These calculated values have been blurred a little, so none is exact

Task: estimate the approximate HSE06 result for Al on Ga's site next to Mn on Ga's site in wurtzite GaN.
Answer: reaction energy gain for Al_Ga(0) + Mn_Ga(+2) → Al_Ga–Mn_Ga(+2) -0.27 eV

Q: What does approximate HSE06 give for C on Si's site next to Zr on Si's site in α-quartz SiO2 (remark: C_Si–Zr_Si(-2) has rearranged away from the named sites; the host may rearrange around C_Si–Zr_Si(-2))?
A: The -1/-2 charge-state transition energy above the VBM is 6.52 eV.

Task: estimate the approximate HSE06 result for Ti on the Al sublattice immediately neighbouring the C_Al substitutional defect in α-Al2O3 (R-3c) (remark: C_Al–Ti_Al(-4) has rearranged away from the named sites; the host may rearrange around C_Al–Ti_Al(-4); the host may rearrange around C_Al(-3)).
Answer: pair binding energy (C_Al(-3) + Ti_Al(-1) → C_Al–Ti_Al(-4)) 1.26 eV

Q: What does approximate HSE06 give for a nearest-neighbor pair of the N vacancy and a Mg_B substitution in cubic BN (remark: v_N can rearrange into a lower defect)?
A: The fixed-charge binding energy (q = +1) is 4.01 eV.

Q: What does approximate HSE06 give for the nearest-neighbour pair of Li occupying one Al site and Sc occupying one Al site in w-AlN?
A: The complex binding energy, Li_Al(+1) + Sc_Al(0) → Li_Al–Sc_Al(+1) is 0.01 eV.

Task: estimate the approximate HSE06 result for C on O's site next to F on O's site in monoclinic HfO2 (remark: C_O–F_O(+5) may not be converged).
Answer: binding energy of the +5 complex -1.22 eV

Q: What does approximate HSE06 give for a nearest-neighbor pair of substitutional niobium on the titanium sublattice and aluminum in place of one titanium atom in rutile TiO2 (remark: sensitive to the host's soft mode)?
A: The transition level for +1/0 relative to the VBM is 0.22 eV.

Q: What does approximate HSE06 give for the La_Zr substitutional defect next to Cl substituting for O in monoclinic ZrO2 (P21/c)?
A: The binding energy of the complex formed via Cl_O(0) + La_Zr(-1) → Cl_O–La_Zr(-1) is 0.64 eV.

Task: estimate the approximate HSE06 result for potassium replacing a tin atom beside potassium in place of one tin atom in litharge-type SnO.
Answer: neutral-state association energy -0.42 eV

Q: What does approximate HSE06 give for interstitial ruthenium diffusion in InP (F-43m) (zinc-blende, charge +1, unpaired electrons: 3) (remark: The search reached its limit of time before it had tried every likely hop, so a lower path is likelier than usual)?
A: The diffusion barrier (in all three dimensions) is 0.75 eV.

Task: estimate the approximate HSE06 result for the Zn vacancy and a single F atom replacing O side by side in wurtzite ZnO (P63mc).
Answer: defect-pair binding energy for F_O(+1) + v_Zn(-1) → F_O–v_Zn(0) 0.8 eV

Task: estimate the approximate r2SCAN result for Si_Y with a neighbouring V_Y [-2] in YOF (R-3m) (rhombohedral).
Answer: rate-limiting migration barrier (within the (0 0 1) plane) 2.55 eV